Machine-learning estimates, not calculations

1. I41/amd YSi2(001) on Pnma YScO3(001): ML-estimated r2SCAN+rVV10 (remark: this method failed a lab check: work of separation) work per unit area to separate the interface into two free surfaces 1.27 J/m^2
2. MgCl2(0001) (P-3m1) covered by BP(111)B (F-43m): ML-estimated r2SCAN+rVV10 work per unit area to separate the interface into two free surfaces 0.2 J/m^2
3. Ba2MgWO6(111) (Fm-3m) covered by LaCu2(0001) (P6/mmm): ML-estimated r2SCAN+rVV10 (remark: this method failed a lab check: work of separation) work per unit area to separate the interface into two free surfaces 1.57 J/m^2
4. RbI(110) (Fm-3m) covered by Hf3Ge(110) (P42/n): ML-estimated r2SCAN+rVV10 (remark: this method failed a lab check: work of separation) work per unit area to separate the interface into two free surfaces 0.71 J/m^2
5. WS2(0001) (P63/mmc) covered by PrCd(111) (Pm-3m): ML-estimated r2SCAN+rVV10 (remark: this method failed a lab check: work of separation) work per unit area to separate the interface into two free surfaces 1.18 J/m^2
6. Cu6Sn5(001) (C2/c) covered by Co2Si(100) (Pnma): ML-estimated r2SCAN+rVV10 work per unit area to separate the interface into two free surfaces 3.41 J/m^2
7. Hf(0001) (P63/mmc) covered by TiAl3(101) (I4/mmm): ML-estimated r2SCAN+rVV10 work per unit area to separate the interface into two free surfaces 3.5 J/m^2
8. Cu3VSe4(110) (P-43m) covered by Ba3SnO(100) (Pm-3m): ML-estimated r2SCAN+rVV10 (remark: this method failed a lab check: work of separation) work per unit area to separate the interface into two free surfaces 1.53 J/m^2
9. HoRh(110) (Pm-3m) covered by Sc5Si3(10-10) (P63/mcm): ML-estimated r2SCAN+rVV10 work per unit area to separate the interface into two free surfaces 2.97 J/m^2
10. I4/mmm TiH2(101) on I-42d CdSiAs2(110): ML-estimated r2SCAN+rVV10 (remark: this method failed a lab check: work of separation) work per unit area to separate the interface into two free surfaces 1.18 J/m^2
11. BaF2(111) (Fm-3m) covered by NbPd3(101) (I4/mmm): ML-estimated r2SCAN+rVV10 (remark: this method failed a lab check: work of separation) work per unit area to separate the interface into two free surfaces 1.11 J/m^2
12. Pnma SrCaSn(001) on F-43m ZnTe(111)B: ML-estimated r2SCAN+rVV10 work per unit area to separate the interface into two free surfaces 0.96 J/m^2